Surrogate-model predictions

surrogate r2SCAN+rVV10 run on rhombohedral LiPb(112̄0)/trigonal MgBe₂N₂(101̄1) interface (remark: this method failed a lab check: work of separation) finished: ideal work of separation (W_sep) = 0.47 J/m^2
surrogate r2SCAN+rVV10 run on orthorhombic Ti₃B₄(001)/rhombohedral alumina(011̄2) interface (remark: this method failed a lab check: work of separation) finished: ideal work of separation (W_sep) = 1.72 J/m^2
surrogate r2SCAN+rVV10 run on cubic tantalum(110)/tetragonal lanthanum oxytelluride (102) interface (remark: this method failed a lab check: work of separation) finished: ideal work of separation (W_sep) = 1.19 J/m^2
surrogate r2SCAN+rVV10 run on lead(111)/carbon(110) (diamond structure) stack (remark: this method failed its lab check) finished: separation work = 2.14 J/m^2
surrogate r2SCAN+rVV10 run on cubic Co₂MnSi(110)/cubic NbIr₃(100) interface finished: ideal work of separation (W_sep) = 5.19 J/m^2
surrogate r2SCAN+rVV10 run on Pnma PtSi(011) on P63/m Nb3S4(11-20) finished: ideal work of separation (W_sep) = 1.19 J/m^2
surrogate r2SCAN+rVV10 run on tetragonal indium sulfide (001)/cubic strontium titanate (100) interface finished: ideal work of separation (W_sep) = 1.01 J/m^2
surrogate r2SCAN+rVV10 run on cubic HfW₂(111)/rhombohedral bismuth(0001) interface finished: ideal work of separation (W_sep) = 2.64 J/m^2
surrogate r2SCAN+rVV10 run on cubic lithium(110)/cubic hafnium dodecaboride (111) interface finished: ideal work of separation (W_sep) = 3.57 J/m^2
surrogate r2SCAN+rVV10 run on hexagonal vanadium aluminum carbide (0001)/tetragonal titanium trialuminide (101) interface finished: ideal work of separation (W_sep) = 4.21 J/m^2
surrogate r2SCAN+rVV10 run on hexagonal niobium digermanide (0001)/cubic palladium(111) interface finished: ideal work of separation (W_sep) = 4.08 J/m^2
surrogate r2SCAN+rVV10 run on Cu₃Au(111)/barium fluoride (111) (fluorite structure) stack (remark: this method failed a lab check: a work of adhesion's change between two substrates) finished: separation work = 0.5 J/m^2